All values below are estimates from a machine-learned model of what the named method would give, not calculations or measurements. Some random noise has been added.

ML-predicted DFT (r2SCAN) predicts the dopant segregation energy (best interface site relative to the semiconductor interior, negative if the interface is preferred) for a single Fe interstitial at the interface of Ge (110) with an overlayer of V3Si (remark: an idealized interface) to be -3.0 eV.
With ML-predicted r²SCAN+rVV10, the relaxed interfacial work of separation for an overlayer of NiAl (110) on Sc2O3 (110) (bixbyite structure) with 1.2e15 F atoms per square centimetre at the buried interface (remark: this method failed a lab check: a work of adhesion's change between two substrates) is 1.8 J/m².
Within ML-predicted DFT (r2SCAN), the relaxed work of separation (impurity left on the energetically preferred surface) for the Pt (111)/PtCoO2 (01-12) (delafossite structure) interface with O at a coverage of 0.53 ML (remark: not checked against measurements) comes to 1.3 J/m².
Modelling a film of In (101) on Al-terminated Ti2AlN (0001) (211 MAX structure) with 10.2 atoms of Mg per square nanometre at the interface (remark: not checked against measurements) with ML-predicted DFT (r2SCAN), one finds that the separation energy per unit area (after relaxation, impurity kept on the side that minimizes the energy) is 1.1 J/m².
The ML-predicted DFT (r2SCAN) value of the interfacial segregation energy for ScNi2Ga on Si (111) with the Ga-on-Si substitution at the interface (remark: an idealized interface) is -1.0 eV.
Within ML-predicted hybrid DFT (HSE06), the binding energy (positive if they attract) (between neutral defects) for the Crᵢ–Hfᵢ complex in wurtzite beryllia comes to 0.6 eV.
Entry for a defect pair of H in an interstitial position and substitutional Hf on the Ti site in rutile (titania): ML-predicted hybrid DFT (HSE06) binding energy (positive if they attract) (between neutral defects) = 1.14 eV.
Next is the Zr_i–W_i complex in bromellite (BeO), where ML-predicted hybrid DFT (HSE06) puts the binding energy (positive if they attract) (between neutral defects) at 0.38 eV.
With exchange and correlation described by ML-predicted DFT (r2SCAN), the impurity-modified work of separation for the Tl (0001)/Li2SiO3 (100) (lithium metasilicate structure) interface with B at a dose of 3.0e14 cm^-2 (remark: not checked against measurements) is 0.14 J/m².
In ML-predicted r²SCAN+rVV10, the relaxed interfacial work of separation associated with In (101)/ZrO2 (001) (tetragonal zirconia structure) with 1.29 ML of S between film and substrate (remark: this method failed a lab check: a work of adhesion's change between two substrates) is 0.7 J/m².
For a pair made of beryllium-site phosphorus and a beryllium-site vacancy in wurtzite BeO (P6₃mc, No. 186), the ML-predicted hybrid DFT (HSE06) E_bind (> 0 is attractive) for neutral pair from neutral constituents is 8.77 eV.
System: the complex formed when an interstitial F atom joins a vacancy whose nearest neighbours include three As in diamond-cubic germanium (Fd3̄m) (remark: all defects neutral); functional: ML-predicted hybrid DFT (HSE06); binding energy of the added interstitial: about 1.9 eV.
Based on ML-predicted hybrid DFT (HSE06), the binding energy for neutral defects (positive if bound) for a phosphorus–silicon defect pair (P_Y–Si_Y) in cubic O3Y2 (Ia-3) is estimated at 1.33 eV.
With ML-predicted hybrid DFT (HSE06), the pair binding energy (neutral defects, energy cost of separating the pair) for Pd on Cd's site next to interstitial Zn in zinc-blende CdTe (F-43m) is 1.83 eV.
